Machine-learning estimates, not calculations

4H-SiC, (Al_C–Cl_C) defect complex | surrogate HSE06 hybrid DFT (remark: shallow levels aren't counted) | transition level above valence band (0/-1): 2.9 eV
m-HfO2, (Nb_Hf–Cu_i) defect complex | estimated HSE06 hybrid DFT (remark: shallow levels aren't counted) | transition level above valence band (+3/+2): 2.08 eV
monoclinic Hf1 O4 Zr1 (Pc), (Fe_Zr–Na_Zr) defect complex, compositionally ordered alloy | ML-estimated HSE06 hybrid DFT (remark: shallow levels aren't counted) | transition level above valence band (-1/-2): 1.32 eV
quartz (SiO2) (P3221), (Cd_Si–Na_i) defect complex | surrogate HSE06 hybrid DFT (remark: shallow levels aren't counted) | transition level above valence band (0/-1): 1.88 eV
sapphire (Al2O3), (As_O–Ti_Al) defect complex | estimated HSE06 hybrid DFT (remark: shallow levels aren't counted) | transition level above valence band (+1/0): 2.72 eV
monoclinic ZrO2 (P21/c), C on O's site next to Sn on Zr's site | estimated HSE06 hybrid DFT (remark: shallow levels aren't counted) | transition level above valence band (+4/+2): 2.63 eV